Machine-learning estimates, not calculations

Within estimated HSE06, a pair made of the nitrogen interstitial and a substitutional selenium impurity at the oxygen site in monoclinic hafnium dioxide (space group P2₁/c, no. 14) is found to have a binding energy (positive if they attract) (Se_O(+2) + N_i(+2) → Se_O–N_i(+4)) of -0.21 eV.